Estimates, from a fitted model

Columns: ML-estimated fundamental band gap [eV]; ML-estimated ion-clamped dielectric constant; ML-estimated Debye temperature Θ_D [K]; ML-estimated average atomic volume [Å³ per atom]; ML-estimated static dielectric constant ε(0)
DyLiS2: 3.4, 5.1, 310, 20.6, 15.5
Gd0.25La0.75V2BiO8: 2.7, 4.8, 330, 14.02, 21.8
BeCs2F4 [Pnma]: 9.6, 2.0, 190, 19.85, 6.4
YCrAg3Pb2O8: 1.8, 5.8, 240, 15.33, 17.7
Cs2CuCl2.74Br1.26: 1.9, 3.2, 130, 33.1, 5.9
PrBO3 (praseodymium borate) [Pna21]: 5.8, 3.6, 470, 12.00, 14.8
Zn0.8S0.55Ga0.45P0.2: 2.1, 7.6, 310, 19.58, 13.0
Ag4Rb2Se3: 1.0, 6.7, 160, 26.0, 13.0
P0.94As0.06: 0.47, 10, 310, 20.4, 11.8
NdCuS0.3Se0.7O: 2.6, 6.8, 290, 17.15, 18.1
RbScCl4: 4.9, 2.8, 200, 29.1, 7.1
BaLiO4V: 3.6, 3.4, 350, 14.53, 10.7
Sr0.92Ca0.08TiO3: 3.2, 5.3, 530, 11.86, 325
MnO5W [P4/n]: 1.7, 5.3, 380, 12.60, 16.1
O5PrVZn: 2.7, 4.2, 390, 13.18, 14.4
Bi0.12La3.88Y11S22: 2.2, 6.5, 310, 23.4, 17.8
AsCl2Pr3S5: 2.7, 5.6, 260, 24.4, 14.2
O6TiY2Zn: 3.6, 4.5, 500, 11.55, 25.7
Bi1.99Ca0.01Se3 [R-3m]: 0.29, 22, 180, 28.5, 92
KLuSe2: 3.3, 5.0, 230, 27.7, 10.7
Ga1.98Ir0.02S3: 2.9, 5.5, 310, 21.5, 9.6
Tb4Sn(SeO)4 [C2/m]: 1.2, 6.4, 280, 19.43, 19.4
Cu1.87Li0.13SnS3: 1.0, 9, 280, 20.2, 12.7
Sr4Ir3S9.4Se0.6: 1.2, 7.4, 240, 21.8, 13.3
AlHg2NaS4: 2.5, 5.3, 190, 23.8, 13.6
Sc6.65In0.35V9O24: 1.4, 5.0, 580, 10.59, 16.8
BiCuOS0.53Se0.47: 0.9, 12, 260, 16.78, 100
AlBr4Rb: 5.8, 2.7, 120, 36.1, 4.93
HfIn2Li2Se6: 2.0, 6.4, 200, 24.7, 13.8
AlZn5I2: 2.4, 7.1, 190, 24.3, 13.0
InOS2Y: 2.4, 5.9, 290, 19.57, 19.1
BeIn2P2: 1.1, 12, 320, 20.6, 18.3